Surrogate-model predictions

## NbP(001) (I4₁md) deposited on Hf₂Si(101) (I4/mcm)
ML-r²SCAN+rVV10 results
work of separation: 4.32 J/m²

## I-42d AgInS2(110) on I-42d CdSiAs2(110)
ML-r²SCAN+rVV10 results
work of separation: 1.27 J/m²